According to ML-r2SCAN, Y2SrS4 (I-42d) has an effective mass of electrons in the (001) plane of 0.79 m₀. At the ML-r2SCAN+rVV10 level, Ta3Mo3S4 (P4mm, #99) shows a cohesion energy of 6.33 eV/atom.